Estimates, from a fitted model

ML-estimated highest Γ-point phonon frequency [cm-1]
Ag1 Pr1 Si1 (P6̄2m), 286
SiN, 997
Be2F11Na7, 777
Eu1 N2 W1, 619
Gd2 Hf4 Mo1 O14, 822
H1 Nd1 O5 Se1 (P2₁/c), 1706
Tb0.85Dy0.15CrO3, 713
Ge3 La1 Ni1, 263